A fitted model's guesses (not first-principles results)

Task: estimate the ML-r2SCAN+U result for SrV2O(AsO4)2 (Cm).
Answer: phonon free energy at 50 K 71.9 meV/atom

Task: estimate the ML-r2SCAN+rVV10 result for Be2GeTe4 (P-42c).
Answer: phonon free energy at 50 K 37.3 meV/atom